Note: every value here is a machine-learned estimate of the named method's result; none was calculated or measured. Some random noise has been added.

ML-predicted DFT (r2SCAN) predicts the segregation energy (final minus initial energy as the dopant leaves the semiconductor interior for the best interface site) for interstitial N located at the Si(110)/ZrH boundary (remark: an idealized interface) to be -3.3 eV.
The value we adopt for the ML-predicted DFT (r2SCAN) interfacial segregation energy (energy at the preferred interface site, taking the semiconductor interior as zero) of W at an interstitial site at the junction of Ti₂N and SiGe(100) (remark: an idealized interface) is -2.93 eV.
For reference, the ML-predicted DFT (r2SCAN) best-site segregation energy for interstitial Li at the interface of Ni₃Ge (Cu3Au type) on Si(110) (remark: an idealized interface) is about -0.9 eV.
We consider substitutional Mg on the Si site at the buried interface of Sr-covered SiGe(100) (remark: an idealized interface), for which the ML-predicted DFT (r2SCAN) segregation energy (dopant energy at the best interface site minus that inside the semiconductor) is about -1.5 eV.
ML-predicted DFT (r2SCAN) interfacial dopant segregation energy for interstitial Cr at the interface of Pt₂Ge on Si(111) (remark: an idealized interface): -1.3 eV.
Using ML-predicted DFT (r2SCAN), we find that the segregation energy (minimum dopant energy over interface sites minus its energy within the semiconductor) for one Al atom in place of a host Si atom at the Rh₂Si/Si(111) interface (remark: an idealized interface) is about -1.6 eV.
Result for the Fe_i defect at the boundary between Si(111) and a film of Al (remark: an idealized interface), ML-predicted DFT (r2SCAN) level, best-site segregation energy (interface minus semiconductor interior): about -2.40 eV.
For the Sc₂Pt/Si(110) interface with an interstitial Zn atom (remark: an idealized interface), ML-predicted DFT (r2SCAN) gives the segregation energy (energy change on moving the dopant from inside the semiconductor to its most stable interface site) as -1.51 eV.
Question: For In on a host lattice site at the boundary between SiGe(100) and a film of NbIr (remark: an idealized interface), what is the segregation energy (minimum dopant energy over interface sites minus its energy within the semiconductor) in ML-predicted DFT (r2SCAN)? Answer: -1.1 eV.
For substitutional Sb on the Si site at the interface between YSi and SiGe(100) (remark: an idealized interface), the interfacial segregation energy (energy at the preferred interface site, taking the semiconductor interior as zero) expected from ML-predicted DFT (r2SCAN) is about -1.2 eV.
